MoNiO3 in Cmcm, H_i by an ML model of the study of a defect (r2SCAN, against HSE06's band edges) (remark: further charges may be stable) → defect formation energy at mid-gap under the most favorable growth conditions 1.2 eV
Nb2Se9 in P-1, P on Se's site, in the growth that favours it most by ML-r2SCAN+rVV10 with HSE06 band edges (remark: further charges may be stable) → formation energy for E_F in the middle of the band gap 1.0 eV